Values estimated by a neural network

| Formula | Symmetry | Theory | Constant-volume specific heat (Cv, 298 K) [J g⁻¹ K⁻¹] |
|---|---|---|---|
| La3TiAl5In3Rh7 | I4/mmm | ML-r2SCAN | 0.267 |
| Sc2GaSbO7 | Imma | ML-r2SCAN | 0.520 |
| BaLa2O4 | I-42d | ML-r2SCAN+rVV10 | 0.321 |
| C3H6NaO7P | P-1 | ML-r2SCAN+rVV10 | 1.03 |